ordered MgSiAs0.5P1.5 in No. 5, P monovacancy (V_P); ML-r²SCAN with HSE06 band edges (remark: further charges may be stable); transition level above valence band (0/-1): 1.34 eV
amorphous Sc84Si13Ni3 oxide; ML-r²SCAN+rVV10 (remark: a learned potential made the glass); density: 3.68 g/cm³